Neural-network predictions (not simulated directly)

Yb–Ge(001) interface / ML-r2SCAN with HSE06 band edges (remark: this method failed a lab check) / electron injection barrier: 0.17 eV
Zr₃Si₂–AlAs(110) interface / ML-r2SCAN with HSE06 band edges (remark: this method failed a lab check) / electron injection barrier: 0.69 eV